ML-DFT (r2SCAN) predicts that Pd3NiGa2 (R-3m) has a bulk modulus of 165 GPa.
ML-HSE06+SOC gives In0.9375Ga0.0625As/In0.1875Al0.8125As0.6875Sb0.3125 on In0.375Al0.625As(001) (remark: this method failed a lab check) a hole barrier from the first layer into the second of 0.16 eV.
ML-r2SCAN+U predicts that NiV5Y3O15 (P-1) has a shear modulus of 81 GPa.
ML-DFT (r2SCAN) predicts that Bi16NiCd3O36 (P2/c) (remark: without LO-TO splitting) has a top optical phonon of 653 cm-1.